Rough figures, taken from calculations and perturbed at random.

The approximate r2SCAN value of the upper-bound estimate of the three-dimensional migration energy barrier for v_O-mediated N_O diffusion in HfSiO4 (I4_1/amd, zircon-type, 1- charge state) (remark: At the highest saddle the closed shell isn't the lowest electronic state) is 4.55 eV.
According to approximate r2SCAN, the solute segregation energy ΔE_seg referenced to a bulk-like site in Ge for Sb substituting for Ge or Si at the Ge/Si(111) heterointerface (1.95 x 10^14 cm^-2) equals -0.3 eV.
The metastable (-1/-2) level's depth below the conduction band minimum obtained with approximate HSE06 for the magnesium-fluorine pair (Mg_Zr–F_i) in monoclinic ZrO2 (P2_1/c) (remark: Mg_Zr–F_i(-1) can rearrange into a lower defect; Mg_Zr–F_i can rearrange into a lower defect) is about 2.58 eV.
Note on the titanium-hydrogen pair (Ti_In–H_i) in c-In2O3: binding energy of the complex (> 0 is attractive) for neutral defects with approximate HSE06 is 0.0 eV.
Our approximate r2SCAN estimate of the energy of the lowest-lying structure found with net charge -1 and pair distance 4.71 Å, referenced to the closest pair for the indium–vacancy pair (In_Ge–v_Ge) in diamond-cubic Ge (Fd-3m) is 1.5 eV.
For Ti migration by the vacancy mechanism in Ni (Fm-3m, fcc, on Ni's site, paired with a vacancy of Ni), the activation energy for diffusion expected from approximate r2SCAN is about 2.71 eV.
Based on approximate r2SCAN, the E_m in the (0 0 1) plane for oxygen hopping between interstitial positions in WSe2 (P6_3/mmc, bulk 2H, neutral charge state) is estimated at 1.9 eV.
Approximate HSE06 solute segregation energy ΔE_seg referenced to a bulk-like site in Si for Be in place of Ge or Si at the interface of Si0.5Ge0.5 on Si(001) (1.69×10¹⁴ per cm²) (remark: the alloy is an ordered stand-in): about -0.61 eV.
The entry for ErH2 on top of ZnO (0001) (remark: this method failed its lab check; 4f levels left out) records the approximate r2SCAN with HSE06 band edges E_F − E_v at the interface as about 3.54 eV.
